{"compound": "Y4Ge3S12", "space_group": "R3c", "method": "ML-r2SCAN", "predicted band gap volume deformation potential [eV]": -0.04}
{"compound": "SrLaIO6", "space_group": "P-31c", "method": "ML-r2SCAN+SOC", "spin splitting Δ_CB [meV]": 0.0}